Properties predicted by machine learning for real and hypothetical materials.

[ML-r2SCAN+rVV10 with HSE06 band edges] cubic PbSe(110) covered by tetragonal HfSiO4(100): VBO (film − the substrate) = -3.88 eV
[ML-r²SCAN] film of ZrAu on Al2O3 (remark: a learned potential made the glass): ideal work of separation with unrelaxed surfaces = 2.19 J/m²
[ML-r2SCAN+rVV10] Te0.7Ge0.19S0.11 glass (remark: a learned potential made the glass): Young's modulus (Y) = 19.2 GPa
[ML-HSE] monoclinic Lu8Y7AlO16(O2)8 in Cm: predicted VBM–CBM gap = 5.66 eV
[ML-DD-RSH-CAM] LiLaS2 in P21/c, N on S's site (remark: further charges may be stable): acceptor ionization energy (0/1-) = 1.28 eV
[ML-r2SCAN+rVV10] tetragonal Ti5Te4(100)/orthorhombic CaSc2O4(001), coincidence cell 2 (remark: this method failed a lab check): work of separation per unit area = 0.65 J/m²
[ML-r2SCAN+rVV10 with HSE06 band edges] tetragonal SnO2(100) covered by cubic SrTiO3(100), coincidence cell 4: VBO (film − the substrate) = 0.91 eV
[ML-r²SCAN] hexagonal tantalum aluminum nitride (Ta5Al3N) in P6_3/mcm, (11-22) surface plane: work function φ = 4.22 eV